Estimates, from a fitted model

# ML-estimated modulus of rigidity [GPa]; ML-estimated Debye temperature Θ_D [K]; ML-estimated bulk modulus B [GPa]
Cu2Ga0.02Ge0.98Se3 (#44): 22.9 247 52
AlCNd3: 40.2 266 66
Sr0.9Ca0.1TiO3: 107 528 170
Ba0.92Ni4V4.93Sn7.07: 56 318 104
AsCdOY: 39.8 295 85
ReP2: 142 530 219
FeCo5Pt5: 87 318 228
MoSb2: 65 301 120